Estimated by a model fitted to DFT

Task: estimate the ML-estimated HSE06 result for Ti in interstitial configuration [+2] in InGaZnO4 (ordered crystalline).
Answer: rate-limiting migration barrier 1.1 eV

Q: What does ML-HSE06 give for Li on the Si sublattice next to the P_Si substitutional defect in α-quartz SiO2?
A: The neutral binding energy is 6.31 eV.

Task: estimate the ML-HSE06 result for a complex of interstitial O and an interstitial Cu atom at nearest-neighbour separation in alpha-Al2O3 [R-3c] (remark: shallow levels aren't counted).
Answer: (-1/-3) level measured from the valence band maximum 7.84 eV

Task: estimate the ML-estimated HSE06 result for the 1NN complex of one Pd atom in place of a host Si atom with P at a site normally held by Ge in zinc-blende SiGe (an ordered alloy) (remark: shallow levels aren't counted).
Answer: thermodynamic charge transition level (+1/0) from the valence band 0.21 eV

Q: What does surrogate HSE06 give for the +2 state of Be_i in zircon, ZrSiO4?
A: The diffusion barrier is 0.39 eV.

Task: estimate the ML-predicted HSE06 result for Lu substituting for Hf and the N_i defect on neighbouring sites in HfO2 [Pca21].
Answer: charge-conserving binding energy for Lu_Hf(-1) + N_i(+3) → Lu_Hf–N_i(+2) 0.87 eV

Q: What does surrogate HSE06 give for Be on the Zr site paired with N replacing an O atom in Hf0.5Zr0.5O2 in hafnia's polar orthorhombic form, with Hf and Zr in alternate (001) planes (remark: shallow levels aren't counted)?
A: The position of the 0/-3 level above the VBM is 2.71 eV.

Task: estimate the surrogate HSE06 result for the nearest-neighbour configuration of the Au-on-Si substitution and the Si_C substitutional defect in 4H-SiC (remark: shallow levels aren't counted).
Answer: charge transition level (+3/+2) below the conduction band minimum 2.96 eV

Task: estimate the surrogate r2SCAN result for Te on Ge moving with a neighbouring V_Ge [0] in Ge (diamond-cubic).
Answer: activation energy for migration 1.3 eV

Task: estimate the ML-estimated r2SCAN result for the 0 state of C(i) in bixbyite Sc2O3.
Answer: rate-limiting migration barrier 2.27 eV

Task: estimate the surrogate HSE06 result for In on the B sublattice immediately neighbouring P at a site normally held by N in h-BN [P63/mmc] (remark: shallow levels aren't counted).
Answer: +1/0 thermodynamic level (from VBM) 1.43 eV

Q: What does estimated r2SCAN give for migration of interstitial Pt in ZnS [F-43m] (zinc-blende, charge 0)?
A: The long-range migration barrier is 0.78 eV.

Task: estimate the surrogate HSE06 result for the As_La substitutional defect and the H interstitial side by side in rhombohedral LaAlO3.
Answer: complex binding energy, As_La(+2) + H_i(+1) → As_La–H_i(+3) 0.66 eV

Task: estimate the surrogate HSE06 result for a nearest-neighbor pair of a Li interstitial and a S_P substitution in zinc-blende GaP (remark: shallow levels aren't counted).
Answer: ε(+2/0) referenced to the valence band edge 2.05 eV

Q: What does estimated HSE06 give for the first-neighbour pair formed by N substituting for As and F on the As sublattice in zinc-blende GaAs [F-43m] (remark: shallow levels aren't counted)?
A: The transition level above valence band (0/-2) is 1.31 eV.

Task: estimate the ML-estimated HSE06 result for a vacancy of O next to interstitial Li in bixbyite In2O3 (remark: shallow levels aren't counted).
Answer: (+2/+1) level measured from the valence band maximum 2.27 eV

Q: What does ML-estimated HSE06 give for a single Bi atom replacing Si next to an extra Co atom between lattice sites in Si-I?
A: The complex binding energy for total charge 0 is 0.24 eV.

Q: What does ML-estimated r2SCAN give for interstitially diffusing W carrying total charge +2 in wurtzite BeO?
A: The migration energy is 2.3 eV.

Q: What does surrogate HSE06 give for the N_i defect next to a single Te atom replacing N in wurtzite AlN (remark: shallow levels aren't counted)?
A: The distance of the 0/-2 level below the conduction band is 1.2 eV.

Q: What does ML-predicted HSE06 give for the Al_Si-Te_N complex in β-Si3N4?
A: The binding energy (positive if they attract) (Al_Si(0) + Te_N(+2) + h⁺ → Al_Si–Te_N(+3)) is 1.71 eV.

Task: estimate the estimated HSE06 result for a complex of substitutional Hf on the Ga sublattice and an extra, interstitial H atom in In0.5Ga0.5As, with In and Ga in alternate (001) planes (the real alloy is mostly random) (remark: shallow levels aren't counted).
Answer: transition level for +2/0 relative to the VBM 0.48 eV

Task: estimate the estimated HSE06 result for a vacancy on the Ge sublattice directly beside substitutional S on the O site in rutile GeO2 [P42/mnm] (remark: shallow levels aren't counted).
Answer: +2/-1 ionization level above the VBM 2 eV

Task: estimate the ML-HSE06 result for a complex of C at an Y site and In on the Y site in bixbyite Y2O3.
Answer: charge-conserving binding energy for C_Y(-3) + In_Y(-1) → C_Y–In_Y(-4) 0.68 eV

Q: What does estimated HSE06 give for an extra Na atom between lattice sites next to one Na atom in place of a host Ce atom in ceria (CeO2) [Fm-3m] (remark: shallow levels aren't counted)?
A: The transition level for +1/0 relative to the VBM is 0.72 eV.